Throughout this document, values are a machine-learned model's estimates of what the named functional would produce, not calculations or measurements. Some random noise has been added.

The ML-r2SCAN value of the relaxed separation work for Cu(111)/Ta3N5(011) (pseudobrookite structure) with a sheet density of 3.6e14 Zr atoms per cm² between film and substrate (remark: not checked against measurements) is about 1.9 J/m².
For an extra Cu atom between lattice sites at the Si(111) face beneath a layer of TaN (remark: an idealized interface), the bulk-to-interface segregation energy expected from ML-r2SCAN is -0.8 eV.
As for Sc substituting for Si directly beside the Y_Si substitutional defect in SiGe (F-43m), the binding energy (cost of moving the two defects far apart, all species neutral) with ML-HSE06 comes out at about 1.28 eV.
Entry for the interface between Rh(001) and monazite-type LaPO4(010) containing 4.6 atoms of H per square nanometre (remark: not checked against measurements): ML-r2SCAN impurity-modified work of separation = 0.4 J/m².
Within ML-HSE06, the pairwise binding energy for the nearest-neighbour pair of Pt at a site normally held by Ga and a single vanadium atom replacing Ga in GaP (F-43m) (remark: all defects neutral) comes to 0.9 eV.
Result for the Zr/Si(111) heterointerface hosting a substitutional Mg atom (remark: an idealized interface), ML-r2SCAN level, best-site segregation energy: -2.4 eV.
For one Li atom adsorbed on the sheet immediately neighbouring Bi substituting for Mo in monolayer MoTe2, the pair dissociation energy (energy needed to split the neutral pair into isolated neutral defects) expected from ML-HSE06 is 1.8 eV.
